Calculated results with some random noise added

## β-Ga2O3 (C2/m), Si on Ga's site next to Zn on Ga's site
approximate HSE06 results
E_bind (neutral pair from neutral constituents, > 0 is attractive): 4.72 eV

## Ge (Fd-3m, no. 227), diffusion of interstitial hafnium, diamond-cubic, q=+2, unpaired electrons: 2
approximate HSE06 results
3D migration energy barrier E_m: 1.75 eV

## diamond cubic Si, substitutional gallium paired with substitutional indium
approximate HSE06 results
E_bind (Ga_{Si}¹⁻ + In_{Si}⁰ ⇌ (Ga_{Si}–In_{Si})¹⁻, > 0 is attractive): 0.24 eV

## zinc-blende GaAs (F-43m, no. 216), magnesium atom occupying a gallium lattice site paired with a vacant arsenic site
approximate HSE06 results
remark: v_As can rearrange into a lower defect
E_bind (Mg_{Ga}¹⁻ + Va_{As}³⁺ ⇌ (Mg_{Ga}–Va_{As})²⁺, > 0 is attractive): 0.82 eV

## alpha-quartz GeO2, phosphorus atom occupying a germanium lattice site paired with a phosphorus atom occupying a germanium lattice site
approximate HSE06 results
remark: the host may rearrange around P_Ge–P_Ge(0)
E_bind (neutral pair from neutral constituents, > 0 is attractive): 1.42 eV

## HfZrO4 (Pc, no. 7), carbon atom occupying an oxygen lattice site paired with a scandium atom occupying a hafnium lattice site, an ordered alloy
approximate HSE06 results
remark: the host may rearrange around C_O–Sc_Hf(+5); C_O–Sc_Hf(+5) may not be converged; the host may rearrange around C_O–Sc_Hf(+3)
(3+/5+) CTL above the VBM: 3.04 eV

## HfSiO4 (I41/amd), B on Si's site next to F on O's site
approximate HSE06 results
(2−/0) CTL above the VBM: 6.95 eV

## CaF2 (Fm-3m, no. 225), lanthanum atom occupying a calcium lattice site paired with a vacant calcium site
approximate HSE06 results
remark: the host may rearrange around La_Ca–v_Ca(+2); a lower state of La_Ca–v_Ca(+2) may be missing; the host may rearrange around La_Ca–v_Ca(+1)
(1+/2+) CTL below the CBM: 8.86 eV

## 3C-SiC (F-43m, no. 216), boron atom occupying a carbon lattice site paired with a vacant silicon site
approximate HSE06 results
remark: B_C–v_Si(0) can rearrange into a lower defect; B_C–v_Si(-1) can rearrange into a lower defect
(1−/0) CTL below the CBM: 0.55 eV

## bixbyite In2O3, aluminum atom occupying an indium lattice site paired with a carbon atom occupying an oxygen lattice site
approximate HSE06 results
remark: Al_In–C_O(+6) may not be converged; C_O(+6) may not be converged
E_bind (Al_{In}⁰ + C_{O}⁶⁺ ⇌ (Al_{In}–C_{O})⁶⁺, > 0 is attractive): 1.59 eV

## InGaZnO4 (P2/m, no. 10), zinc on the gallium site paired with a vacant indium site, an ordered alloy
approximate HSE06 results
remark: Zn_Ga–v_In(+1) can rearrange into a lower defect; the host may rearrange around Zn_Ga–v_In(+1); a lower state of Zn_Ga–v_In(+1) may be missing; Zn_Ga–v_In(0) can rearrange into a lower defect; the host may rearrange around Zn_Ga–v_In(0); Zn_Ga–v_In can rearrange into a lower defect
(0/1+) CTL above the VBM: 0.95 eV

## ferroelectric orthorhombic HfO2, fluorine atom occupying an oxygen lattice site paired with an oxygen interstitial
approximate HSE06 results
remark: the host may rearrange around F_O–O_i(+2)
E_bind (F_{O}¹⁺ + O_{i}¹⁺ ⇌ (F_{O}–O_{i})²⁺, > 0 is attractive): -0.1 eV

## monoclinic ZrO2, magnesium atom occupying a zirconium lattice site paired with an yttrium atom occupying a zirconium lattice site
approximate HSE06 results
remark: the host may rearrange around Mg_Zr–Y_Zr(+1); the host may rearrange around Mg_Zr(+1)
E_bind (Mg_{Zr}¹⁺ + Y_{Zr}⁰ ⇌ (Mg_{Zr}–Y_{Zr})¹⁺, > 0 is attractive): 0.67 eV

## quartz (SiO2) (P3221, no. 154), sulfur atom occupying an oxygen lattice site paired with fluorine at an interstitial site
approximate HSE06 results
(1−/0) CTL above the VBM: 3.4 eV

## cubic Y2O3 (Ia-3), F on O's site next to Hf on Y's site
approximate HSE06 results
(1−/0) CTL above the VBM: 5.37 eV

## wurtzite GaN (P63mc, no. 186), magnesium atom occupying a gallium lattice site paired with hydrogen at an interstitial site
approximate HSE06 results
E_bind (Mg_{Ga}¹⁻ + H_{i}¹⁺ ⇌ (Mg_{Ga}–H_{i})⁰, > 0 is attractive): 1.34 eV

## Ti (P63/mmc), Cu migration by the vacancy mechanism, hcp, on Ti's site, paired with a vacancy of Ti
approximate r2SCAN results
migration barrier in the (0 0 1) plane: 0.61 eV

## C (Fd-3m, no. 227), substitutional arsenic paired with substitutional magnesium
approximate HSE06 results
E_bind (As_{C}¹⁺ + Mg_{C}¹⁻ ⇌ (As_{C}–Mg_{C})⁰, > 0 is attractive): 2.49 eV

## zinc-blende SiGe, arsenic atom occupying a silicon lattice site paired with a vacant silicon site, an ordered alloy
approximate HSE06 results
remark: As_Si–v_Si(-2) can rearrange into a lower defect
E_bind (As_{Si}¹⁺ + Va_{Si}³⁻ ⇌ (As_{Si}–Va_{Si})²⁻, > 0 is attractive): 1.03 eV

## BeO (P63mc, no. 186), diffusion of interstitial tantalum, wurtzite, q=+2, unpaired electrons: 1
approximate HSE06 results
migration barrier in the (0 0 1) plane: 1.59 eV

## ZrSiO4 (I41/amd), Fe migration by the interstitial mechanism, zircon-type, charge 0, unpaired electrons: 2
approximate r2SCAN results
migration barrier E_m in the [0 0 1] direction: 0.93 eV

## cubic Sc2O3 (Ia-3), N on O's site next to a vacancy of Sc
approximate HSE06 results
(3−/0) CTL above the VBM: 2.95 eV

## B4 ZnO, aluminum atom occupying a zinc lattice site paired with a chlorine atom occupying an oxygen lattice site
approximate HSE06 results
E_bind (neutral pair from neutral constituents, > 0 is attractive): -0.77 eV

## Al2O3 (C2/m, no. 12), diffusion of interstitial potassium, θ-phase, q=+1
approximate r2SCAN results
migration barrier E_m in the [0 1 0] direction: 0.82 eV

## ZnS (F-43m, no. 216), diffusion of interstitial phosphorus, zinc-blende, q=-1
approximate r2SCAN results
3D migration energy barrier E_m: 0.66 eV

## h-BN (P63/mmc, no. 194), carbon atom occupying a boron lattice site paired with hydrogen at an interstitial site
approximate HSE06 results
E_bind (neutral pair from neutral constituents, > 0 is attractive): 3.93 eV